| Crystal | Symmetry | Case | Method | Remark | Formation energy with Fermi level in mid gap [eV] |
|---|---|---|---|---|---|
| C₃Lu₄ | I4̄3d | magnesium at the lutetium position, optimal growth conditions for forming the defect | ML-r2SCAN with HSE06 band edges | further charges may be stable | 0.6 |